Surrogate-model predictions (not calculations).

Within ML-DFT (r2SCAN), calcium dihydride in Pnma is found to have an elastic modulus c66 of 37.7 GPa.
CsTiAl4Se6S3 in C2 was studied in ML-DFT (r2SCAN), where its elastic modulus c66 equals 11.4 GPa.
Within ML-DFT (r2SCAN), Cu2BeSiS4 in I-42m is found to have an elastic modulus c66 of 62.2 GPa.
MgAlCu4 in P4/mmm was studied in ML-DFT (r2SCAN), where its elastic modulus c66 equals 90.8 GPa.
Ni5InP in P4/mmm was studied in ML-DFT (r2SCAN), where its elastic modulus c66 equals 102.4 GPa.
Within ML-DFT (r2SCAN), TaCu5 in Cmmm is found to have an elastic modulus c66 of 88.1 GPa.
Tb3Sn4OsO14 in Cmcm was studied in ML-DFT (r2SCAN), where its elastic modulus c66 equals 95.6 GPa.
Within ML-DFT (r2SCAN), Y4Ni3Rh in Pmm2 is found to have an elastic modulus c66 of 34.7 GPa.
Within ML-DFT (r2SCAN), TaMn4Si10 in I4/mmm is found to have an elastic modulus c66 of 177.7 GPa.
Within ML-DFT (r2SCAN), Sr2Ag3Sn in Pmc2_1 is found to have an elastic modulus c66 of 18.5 GPa.
Zn2RhO4 in P4_122 was studied in ML-DFT (r2SCAN), where its elastic modulus c66 equals 49.4 GPa.
La12Co5Al in C2/m was studied in ML-DFT (r2SCAN), where its elastic modulus c66 equals 13.1 GPa.